Formula & Space group & Functional & VB1–VB2 splitting [eV] \\
\hline
K2CaPbO4 & P2/m & ML-r²SCAN+rVV10 & 0.025 \\
Ba9Ca7MgO19 & R-3m & ML-DFT (r2SCAN) & 0.002 \\
InSbS4 & P21/c & ML-r²SCAN+rVV10 & 0.068 \\
Ba6I3BrCl2F6 & P64 & ML-r²SCAN+rVV10 & 0.000 \\
WAl2Se2S4 & P-6m2 & ML-r²SCAN+rVV10 & 0.243 \\
C8H12Br2Te & Cc & ML-r²SCAN+rVV10 & 0.003 \\
MoO(SO4) & Pnma & ML-DFT (r2SCAN) & 0.003 \\
C5H10N2O8Cd & P-1 & ML-r²SCAN+rVV10 & 0.021 \\
Li2ThCl8 & C2/m & ML-r²SCAN+rVV10 & 0.106 \\
Hg2IrO3 & Pma2 & ML-r²SCAN+rVV10 & 0.177 \\
Ba2ScGaSe5 & Cmc21 & ML-r²SCAN+rVV10 & 0.004 \\
Ag5H6B11O22 & C2 & ML-DFT (r2SCAN) & 0.011 \\
RbHfTlS3 & I41/amd & ML-r²SCAN+rVV10 & 0.190 \\
AgSbP2Se6 & R-3 & ML-r²SCAN+rVV10 & 0.172 \\
InIrSe3 & Pnma & ML-DFT (r2SCAN) & 0.015 \\
RbNa2Sn2Br7 & I-4 & ML-r²SCAN+rVV10 & 0.564 \\
Rb3ScZnHgF11 & Fmm2 & ML-DFT (r2SCAN) & 0.194 \\
KNdTe4 & P4/nbm & ML-r²SCAN+rVV10 & 0.662 \\
Nb3H9FN4O7 & P-1 & ML-r²SCAN+rVV10 & 0.137 \\
K2LiTaS4 & Fddd & ML-r²SCAN+rVV10 & 0.004 \\
KScI4 & C2/m & ML-r²SCAN+rVV10 & 0.109 \\
C12H32Bi2Cl8N2O6 & P-1 & ML-r²SCAN+rVV10 & 0.027 \\
Na2Nb2Si3O12 & C2/c & ML-DFT (r2SCAN) & 0.005 \\
RbBiSO6 & P312 & ML-DFT (r2SCAN) & 0.029 \\
C14H15N3 & Cc & ML-r²SCAN+rVV10 & 0.001 \\
CsTc(O2)2BrCl & P212121 & ML-DFT (r2SCAN) & 0.001 \\
B2Se2S & C2/m & ML-r²SCAN+rVV10 & 0.300 \\
KInO & C2/m & ML-r²SCAN+rVV10 & 1.419 \\
CsRb4NaAl3Ga3F24 & P3 & ML-DFT (r2SCAN) & 0.001 \\
YInSeS & P-6m2 & ML-r²SCAN+rVV10 & 1.240 \\
ZnCdPb2Cl8 & P2/m & ML-r²SCAN+rVV10 & 0.250 \\
Li3In2BiTeSe2S3 & P-1 & ML-r²SCAN+rVV10 & 0.244 \\